Predictions of a model fitted to DFT for real and hypothetical materials:

When Hf2PTe2 [R-3m] is calculated with ML-DFT-r2SCAN, the formation energy is -1.2 eV/atom.
When LiBa3Zr5Ta3O21 [Cmc21] is calculated with ML-DFT-r2SCAN, the bulk modulus is 147 GPa.
When the (110) surface of KSrIrH6 [F-43m] is calculated with ML-r2SCAN+rVV10, the ionization energy is 4.9 eV.
When TlCoS3 (thallium cobalt sulfide) [R-3] (temperature: 300) is calculated with ML-r2SCAN+rVV10, the mean lattice thermal conductivity with one isotope of each element at 300 K by the Boltzmann equation in r2SCAN is 4 W/(m K).
We ran ML-RPBE on the (210) surface plane of BiHg4GaS4 (bismuth mercury gallium sulfide) [F-43m] and found that its adsorption energy of N by RPBE is 1.9 eV.
When the Ca-Fe-Pd-Pt compound CaFe18Pd3Pt18 [R-3m] is calculated with ML-DFT-r2SCAN, the bulk modulus is 190 GPa.
We ran ML-DFT-r2SCAN on K5Ta2Pa3S10F10 [P-1] (remark: without LO-TO splitting) and found that its highest zone-center phonon frequency is 577 cm-1.
We ran ML-r2SCAN+U on the (10-17) surface plane of NiMnAl2S6 (nickel manganese aluminum sulfide) [R3] and found that its surface energy is 0.6 J/m2.
When a CoSi2(110) contact to AlInN2(110) [wurtzite (10-10)] is calculated with ML-r2SCAN+rVV10 with HSE06 band edges (remark: this method failed a lab check), the electron barrier is 0.3 eV.
When Ga3DyS6 (gallium dysprosium sulfide) [R3] is calculated with ML-r2SCAN and HSE06, the electronic permittivity is 7.1.
We ran an ML model of the study of adsorption in HSE06 (starting from r2SCAN's structures) on the (001) surface plane of Ba-Rh-In compound Ba2Rh2In [P4/mbm] and found that its adsorption energy of H by HSE06 is -0.5 eV.
When a TiAl2/CdTe(001) Schottky junction is calculated with ML-DFT-r2SCAN, the interface energy is 0.9 J/m².